According to ML-HSE06, a-Ge51Sb37Te12 (remark: a learned potential made the glass) has a predicted band gap E_g excluding band-tail states of 1.27 eV.

According to ML-HSE06, a-Ga16Ge12As25Se47 (remark: a learned potential made the glass) has a predicted band gap E_g excluding band-tail states of 2.06 eV.

At the ML-HSE06 level, a-Ga50In8Si33Te9 (remark: a learned potential made the glass) shows a predicted band gap E_g excluding band-tail states of 1.76 eV.

At the ML-r²SCAN level, amorphous Si79Sr21 oxynitride with 14% N (remark: a learned potential made the glass) shows a predicted E_gap (incl. tail states) of 3.66 eV.

According to ML-HSE06, a-Y0.4Si0.35Al0.16Ti0.09O1.338N0.255 (remark: a learned potential made the glass) has a predicted E_gap (incl. tail states) of 3.96 eV.

According to ML-HSE06, amorphous Ge19Si18As12S45Te6 (remark: a learned potential made the glass) has a predicted band gap E_g excluding band-tail states of 2.35 eV.

At the ML-HSE06 level, a-(Al2O3)0.739(SrO)0.261 (remark: a learned potential made the glass) shows a predicted E_gap (incl. tail states) of 5.07 eV.

According to ML-r2SCAN+D3, a-As28Te7Se65 (remark: a learned potential made the glass) has a predicted band gap E_g excluding band-tail states of 1.52 eV.

According to ML-r2SCAN+D3, amorphous As43Te57 (remark: a learned potential made the glass) has a predicted band gap E_g excluding band-tail states of 0.98 eV.

According to ML-HSE06, amorphous 88SiO₂-12TiO₂ (mol%) (remark: a learned potential made the glass) has a predicted E_gap (incl. tail states) of 5.39 eV.

According to ML-HSE06, amorphous As76Ga6S18 (remark: a learned potential made the glass) has a predicted band gap E_g excluding band-tail states of 1.75 eV.

At the ML-HSE06 level, a-Si21Sb16Te24Se39 (remark: a learned potential made the glass) shows a predicted band gap E_g excluding band-tail states of 2.12 eV.